Surrogate-model predictions

CrSb(10-10) [P63/mmc]/SrPd2(100) [Fd-3m] interface
functional: ML-r²SCAN+rVV10
work of separation: 1.93 J/m^2

RhSi(110) [P213]/Ta5B6(010) [Cmmm] interface
functional: ML-r²SCAN+rVV10
work of separation: 3.93 J/m^2

WC(10-11) [P-6m2]/Ir(100) [Fm-3m] interface
functional: ML-r²SCAN+rVV10
work of separation: 6.05 J/m^2

LaAlO3(11-20) [R-3c]/BiAlO3(11-20) [R3c] interface
functional: ML-r²SCAN+rVV10
work of separation: 3.66 J/m^2

HfTe2(0001) [P-3m1]/Ga2Te5(100) [I4/m] interface
functional: ML-r²SCAN+rVV10
remark: this method failed a lab check: work of separation
work of separation: 0.21 J/m^2

Sb(0001) deposited on N-terminated antiperovskite-structured Ti3AlN(001)
functional: ML-r²SCAN+rVV10
remark: this method has passed no lab check, and failed one on pairs that react
work of separation: 1.87 J/m^2

Pt(001) on VN(110) (rock salt structure)
functional: ML-r²SCAN+rVV10
remark: this method has passed no lab check, and failed one on pairs that react
work of separation: 3.53 J/m^2

Sr2Nb5O9(001) [P4/mmm]/Ni(111) [Fm-3m] interface
functional: ML-r²SCAN+rVV10
work of separation: 1.96 J/m^2

TmIn3(100) [Pm-3m]/YMg(110) [Pm-3m] interface
functional: ML-r²SCAN+rVV10
work of separation: 2.12 J/m^2

TaGe2(0001) [P6222]/BaCu2Se2(101) [Pnma] interface
functional: ML-r²SCAN+rVV10
remark: this method failed a lab check: work of separation
work of separation: 1.52 J/m^2

Os(0001) deposited on C-terminated antiperovskite-structured Ti3AlC(001)
functional: ML-r²SCAN+rVV10
remark: this method has passed no lab check, and failed one on pairs that react
work of separation: 4.67 J/m^2

Fm-3m InTe(111) on Pm-3m LuMg(110)
functional: ML-r²SCAN+rVV10
work of separation: 1.95 J/m^2

MnPt(110) [P4/mmm]/CaMg2Bi2(0001) [P-3m1] interface
functional: ML-r²SCAN+rVV10
remark: this method failed a lab check: work of separation
work of separation: 1.76 J/m^2

RuAl(111) [Pm-3m]/K(110) [Im-3m] interface
functional: ML-r²SCAN+rVV10
work of separation: 1.36 J/m^2

K(110) on CoSi2(110) (fluorite structure)
functional: ML-r²SCAN+rVV10
remark: this method has passed no lab check, and failed one on pairs that react
work of separation: 1.28 J/m^2

Pm-3m HoHg(100) on R-3m Sb(0001)
functional: ML-r²SCAN+rVV10
work of separation: 1.96 J/m^2

Ca4Bi2O(001) [I4/mmm]/TlCl(100) [Pm-3m] interface
functional: ML-r²SCAN+rVV10
work of separation: 0.37 J/m^2

ScPO4(110) [I41/amd]/MgO(100) [Fm-3m] interface
functional: ML-r²SCAN+rVV10
work of separation: 0.76 J/m^2

PdAs2(111) [Pa-3]/Na3P(10-10) [P63/mmc] interface
functional: ML-r²SCAN+rVV10
remark: this method failed a lab check: work of separation
work of separation: 1.07 J/m^2

WTe2(001) [Pmn21]/CuNbO3(110) [C2/m] interface
functional: ML-r²SCAN+rVV10
remark: this method failed a lab check: work of separation
work of separation: 0.45 J/m^2

Fm-3m ScS(100) on Ibam Na3AgO2(001)
functional: ML-r²SCAN+rVV10
remark: this method failed a lab check: work of separation
work of separation: 1.05 J/m^2

Co(0001) deposited on Ta-terminated aluminium diboride-structured TaB2(0001)
functional: ML-r²SCAN+rVV10
remark: this method has passed no lab check, and failed one on pairs that react
work of separation: 5.32 J/m^2

Pb(111) deposited on β-YF3-structured YF3(010)
functional: ML-r²SCAN+rVV10
remark: this method failed a lab check: a work of adhesion's change between two substrates
work of separation: 0.26 J/m^2

LaPd3(100) [Pm-3m]/SrHCl(001) [P4/nmm] interface
functional: ML-r²SCAN+rVV10
remark: this method failed a lab check: work of separation
work of separation: 0.76 J/m^2